Output of a DFT surrogate for materials that may not exist (not first-principles results):

an ML model of the study of a defect (r2SCAN, against HSE06's band edges) gives a Be interstitial defect (Beᵢ) in corundum-type Mg₄Nb₂O₉ (remark: further charges may be stable) a defect's formation energy in mid-gap, under the growth that favours it of -0.63 eV. ML-r2SCAN+D4 gives a (011̄5)-oriented Bi2 S3 surface (space group R3̄m) a surface energy of 0.35 J/m2. ML-r²SCAN gives a (2 1 1)-oriented Mg3 Nb1 surface (space group Pm3̄n) a surface energy of 1.11 J/m2. ML-r2SCAN+rVV10 with HSE06 band edges gives ZnSiAs₂(100) [I4̄2d] deposited on Si(110) [Fd3̄m], coincidence cell 4 a valence offset (film less substrate) of -0.03 eV.